Estimated by a model fitted to DFT

BeSe(111)A (F-43m) covered by Sc2O2S(0001) (P63/mmc) by ML-r2SCAN+rVV10 => W_sep 1.83 J/m²
MgB2(0001) (P6/mmm) covered by Ag(100) (Fm-3m) by ML-r2SCAN+rVV10 => W_sep 2.63 J/m²
BiPO4(10-10) (P3121) covered by NiMnSb(111) (F-43m) by ML-r2SCAN+rVV10 (remark: this method failed a lab check: work of separation) => W_sep 1.77 J/m²
P4/mmm FePt(001) on Cmcm Zr3AlN(010) by ML-r2SCAN+rVV10 => W_sep 4.62 J/m²
Ni(111) on a La2SiO5(−101) substrate by ML-r2SCAN+rVV10 (remark: this method failed a lab check: a work of adhesion's change between two substrates) => W_sep 1.24 J/m²
Co(10-10) (P63/mmc) covered by Ti2AlC(0001) (P63/mmc) by ML-r2SCAN+rVV10 => W_sep 4.73 J/m²
TmNiSb(110) (F-43m) covered by CoSn2(100) (I4/mcm) by ML-r2SCAN+rVV10 (remark: this method failed a lab check: work of separation) => W_sep 1.65 J/m²
I4/mmm Pt2Si(101) on I4/mmm Bi2O2Se(101) by ML-r2SCAN+rVV10 (remark: this method failed a lab check: work of separation) => W_sep 0.92 J/m²